Properties predicted by machine learning for real and hypothetical materials (not first-principles results)

At the ML-r²SCAN+rVV10 level, the neutral point defect v$_{Cs}$ in Cs$_2$NaAs$_7$ in P2$_1$/c, No. 14 (Cs-rich conditions) shows an E$_f$ of 3.09 eV. At the ML-r²SCAN+rVV10 with HSE06 band edges level, Cmcm NbB(010) on P-3m1 Sm2O2S(0001) (remark: this method failed a lab check; 4f levels left out) shows a Schottky barrier Φ$_n$ of 0.88 eV.